## orthorhombic V₁₂Cr₃Ru₅Rh₁₀ (100) [#54]
ML-DFT-r2SCAN results
work function: 4.58 eV

## triclinic CuZn₁₉SnGe₁₉N₄₀ [#1], neutral vacant copper site, Cu-rich
ML-DFT-r2SCAN results
formation energy E_f: 2.78 eV

## Ga₀.₈₇₅In₀.₁₂₅N–Al₀.₇₅In₀.₂₅N heterointerface (substrate: GaN(0001))
ML-HSE06 + SOC results
remark: this method failed a lab check
band offset CBM(In₀.₂₅Al₀.₇₅N) − CBM(In₀.₁₂₅Ga₀.₈₇₅N): 0.44 eV

## two-layer NbFeTe₃ slab
ML-r2SCAN+rVV10 results
remark: this method failed a lab check
energy per unit area required to separate the layers: 0.336 J/m2

## monoclinic PbLaCuMoO₆ [#7]
ML-DFT-r2SCAN results
remark: without LO-TO splitting
highest optical phonon frequency at Γ: 772 cm^-1

## Ag(001) on Sn-ended CaSnO3(010) (orthorhombic perovskite structure)
ML-r2SCAN+rVV10 results
remark: this method failed a lab check
reversible work per unit area to separate the interface into two free surfaces: 1.25 J/m2

## β-Ga₀.₅Al₁.₅O₃–β-AlGa₀.₅In₀.₅O₃ heterointerface (substrate: β-Al₁.₅Ga₀.₅O₃(2̄01))
an ML model of a dielectric-dependent hybrid + SOC results
remark: this method failed a lab check
band offset CBM(β-AlIn₀.₅Ga₀.₅O₃) − CBM(β-Al₁.₅Ga₀.₅O₃): -1.20 eV

## orthorhombic CsCuUS₃ [#63], at 300 K
ML-r2SCAN+rVV10 results
isotopically pure lattice thermal conductivity: 2.85 W/mK

## melt-quenched amorphous La–B–Hf–O (22.1 at.% La, 15 at.% B, 2.4 at.% Hf and 60.5 at.% O)
ML-DFT-r2SCAN results
remark: a learned potential made the glass
zero-frequency dielectric constant: 17.6

## monoclinic MgNbRuIn [#8]
ML-DFT-r2SCAN results
remark: without LO-TO splitting
highest optical phonon frequency at Γ: 311 cm^-1

## monoclinic Nd₂O₂(O₂) [#12]
ML-DFT-r2SCAN results
electron band mass: 1.03 m_0

## hexagonal La₃CuGeSe₇ [#173], antisite lanthanum on the germanium sublattice, in the growth that favours it most
ML-r2SCAN with HSE06 band edges results
remark: further charges may be stable
formation energy with the Fermi level at midgap: 2.08 eV

## rhombohedral Bi₆SnO₁₂ [#148]
ML-DFT-r2SCAN results
compression modulus: 93 GPa

## Re3HgC [P63mc]
ML-DFT-PBEsol results
estimated band gap E_g: 0.00 eV

## hexagonal BaIn₂As₂ (101̄0) [#194]
ML-RPBE results
RPBE-calculated nitrogen adsorption energy ΔE_N*: 1.56 eV

## YPb2 on Si(111)
ML-DFT-r2SCAN results
interface energy per unit area: 0.33 J/m2

## rhombohedral AgScO₂ (011̄2) on cubic CdTe (111)B, lattice match 2
ML-r2SCAN+rVV10 with HSE06 band edges results
band offset VBM(AgScO₂) − VBM(CdTe): -1.26 eV

## melt-quenched amorphous SiC:H (83 at.% Si, 10 at.% C and 7 at.% H, density 2.123 g/cm³)
ML-DFT-r2SCAN results
remark: a learned potential made the glass
zero-frequency dielectric constant: 15.6

## hexagonal Sc₃CrZn₃Ge₂ [#189], neutral vacant chromium site, Cr-rich
ML-DFT-r2SCAN results
formation energy E_f: 0.79 eV

## melt-quenched amorphous La–Al–Ti–Nb–O (22.1 at.% La, 8.8 at.% Al, 5 at.% Ti, 2.3 at.% Nb and 61.9 at.% O)
ML-r2SCAN with HSE06's shift results
remark: a learned potential made the glass; this method failed a lab check
estimated Tauc-plot optical bandgap: 4.75 eV

## tetragonal KPtVS₄ (001) [#136]
ML-r2SCAN+rVV10 results
surface energy: 0.23 J/m2

## Zn₀.₅Cd₀.₃₇₅Mg₀.₁₂₅S–Zn₀.₈₁₂₅Mg₀.₁₈₇₅S₀.₅Se₀.₅ heterointerface (substrate: GaAs(001))
ML-HSE06 + SOC results
remark: this method failed a lab check
band offset CBM(Zn₀.₈₁₂₅Mg₀.₁₈₇₅S₀.₅Se₀.₅) − CBM(Zn₀.₅Cd₀.₃₇₅Mg₀.₁₂₅S): 0.36 eV

## tetragonal Sc₄TaCo₅ [#123], neutral vacant scandium site, Sc-rich
ML-DFT-r2SCAN results
formation energy E_f: 3.04 eV

## InP–Ga₀.₇₅Al₀.₂₅Sb heterointerface (substrate: InP(001))
ML-HSE06 + SOC results
remark: this method failed a lab check
band offset VBM(InP) − VBM(Al₀.₂₅Ga₀.₇₅Sb): -1.17 eV